| Crystal | Symmetry | Theory | Modulus of rigidity [GPa] |
|---|---|---|---|
| GaSbS3 | P-31c, trigonal | ML-r2SCAN+rVV10 | 17.4 |